Rough figures, taken from calculations and perturbed at random

Q: What does approximate HSE06 give for the 1NN complex of a vacancy on the Hf sublattice with the V_O defect in monoclinic HfO2 [P21/c] (remark: the host may rearrange around v_Hf–v_O(0); the host may rearrange around v_Hf(0))?
A: The neutral-state association energy is 6.05 eV.